ML-r2SCAN+rVV10 predicts that C₁₀H₁₄Sr₂Cl₄CuN₄O₈ (P1̄) has a gap to the next-higher conduction band in the same spin channel of 1.45 eV.